| compound | symmetry | method | elastic stiffness C13 [GPa] |
|---|---|---|---|
| Lu<sub>2</sub>SrBaO<sub>5</sub> | Cm, no. 8 | ML-DFT-r2SCAN | 69 |
| Ho3ZrAl2Zn12Fe6 | I4/mmm | ML-DFT-r2SCAN | 61 |
| Al<sub>15</sub>GdO<sub>24</sub> | P4/n, no. 85 | ML-DFT-r2SCAN | 131 |
| AlMoGe | P3<sub>2</sub>12, no. 153 | ML-DFT-r2SCAN | 86 |